Properties predicted by machine learning for possibly hypothetical materials (not calculations)

orthorhombic BaTiGe2O7 (#63), temp. 300 K | ML-r²SCAN | lattice thermal diffusivity: 1.94 mm²/s
monoclinic Na6NiO4 (#4), temp. 300 K | ML-r2SCAN+U | lattice thermal diffusivity: 0.86 mm²/s